Estimates for ideal, clean interfaces

## Co2MnGe (110) [Fm-3m] on top of K2PtS2 (011) [Immm]
ML-r²SCAN+rVV10 results
remark: this method failed a lab check: work of separation
work of separation: 0.9 J/m²

## RuSi (110) [P213] on top of OsSi (110) [P213]
ML-r²SCAN+rVV10 results
work of separation: 5.7 J/m²

## Al (001)/TiSi (210) (FeB structure) interface
ML-r²SCAN+rVV10 results
remark: this method has passed no lab check, and failed one on pairs that react
work of separation: 2.2 J/m²

## P63/mcm Sc5Ge3(0001) on R-3m KPrTe2(0001)
ML-r²SCAN+rVV10 results
remark: this method failed a lab check: work of separation
work of separation: 0.7 J/m²

## Ta2Se3 (10-1) [P21/m] on top of AlF3 (01-12) [R-3c]
ML-r²SCAN+rVV10 results
remark: this method failed a lab check: work of separation
work of separation: 0.3 J/m²

## Ca(001) on PdCoO2(01−12) (delafossite structure)
ML-r²SCAN+rVV10 results
remark: this method has passed no lab check, and failed one on pairs that react
work of separation: 2.5 J/m²

## P6422 TaSi2(10-10) on P63/mmc Mg(0001)
ML-r²SCAN+rVV10 results
work of separation: 2 J/m²

## ThCl4 (100) [I41/amd] on top of Ag2BaS2 (0001) [P-3m1]
ML-r²SCAN+rVV10 results
work of separation: 0.2 J/m²

## P3121 AlPO4(10-10) on R-3 CaPdF6(01-12)
ML-r²SCAN+rVV10 results
work of separation: 0.9 J/m²

## KPrS2 (0001) [R-3m] on top of KAuO2 (011) [Pmmm]
ML-r²SCAN+rVV10 results
work of separation: 0.4 J/m²

## MoGe2 (001) [Pnma] on top of Pd2B (110) [Pnnm]
ML-r²SCAN+rVV10 results
work of separation: 2.8 J/m²

## MgMoO4 (110) [C2/m] on top of RbDyO2 (10-11) [R-3m]
ML-r²SCAN+rVV10 results
work of separation: 0.6 J/m²

## BaNb7O9 (001) [P4/mmm] on top of NdB6 (111) [Pm-3m]
ML-r²SCAN+rVV10 results
work of separation: 1.1 J/m²

## Ca3Ti2O7 (100) [Cmc21] on top of AlP (100) [F-43m]
ML-r²SCAN+rVV10 results
work of separation: 1.8 J/m²

## P6/mmm SrAg5(0001) on Fm-3m Ag(100)
ML-r²SCAN+rVV10 results
work of separation: 2.1 J/m²

## Zr3Te (100) [I-4] on top of MnAs (10-10) [P63/mmc]
ML-r²SCAN+rVV10 results
work of separation: 2.5 J/m²

## LaAlO3 (100) [Pm-3m] on top of Ag2ZnSnS4 (001) [I-42m]
ML-r²SCAN+rVV10 results
work of separation: 0.9 J/m²

## FeNi3 (110) [Pm-3m] on top of V (110) [Im-3m]
ML-r²SCAN+rVV10 results
work of separation: 5.5 J/m²

## Ni3Se2 (10-11) [R32] on top of Au (100) [Fm-3m]
ML-r²SCAN+rVV10 results
work of separation: 1.5 J/m²

## Pm-3m LaMg(110) on R-3m RbLaSe2(10-14)
ML-r²SCAN+rVV10 results
remark: this method failed a lab check: work of separation
work of separation: 0.7 J/m²

## Hf3AlN (001) [Cmcm] on top of SnSe (100) [Pnma]
ML-r²SCAN+rVV10 results
remark: this method failed a lab check: work of separation
work of separation: 1.7 J/m²

## Au (111) [Fm-3m] on top of PdP2O6 (010) [Pmna]
ML-r²SCAN+rVV10 results
remark: this method failed a lab check: work of separation
work of separation: 0.5 J/m²

## NbIr3 (110) [Pm-3m] on top of ZnSe (110) [F-43m]
ML-r²SCAN+rVV10 results
remark: this method failed a lab check: work of separation
work of separation: 2.4 J/m²

## P-3m1 SnSe2(0001) on R-3m YOF(01-12)
ML-r²SCAN+rVV10 results
work of separation: 0.4 J/m²